Estimates, from a fitted model

# ML-estimated longitudinal sound velocity v_L [km·s⁻¹]; ML-estimated formation enthalpy [eV/atom]
LuNi₀.₉Co₀.₁Sb = 4.5, -0.89
Zr₃SiC₂ = 7.5, -1.01
Sr₂CdSb₂ = 3.5, -0.90
ScNAs = 6.3, -1.18
ErPtSb = 4.1, -1.27
TbB₆₆ = 12, -0.13
Cu0.68Ag0.32AlTe2 = 3.9, -0.45
CaYNi2As2P = 5.3, -0.99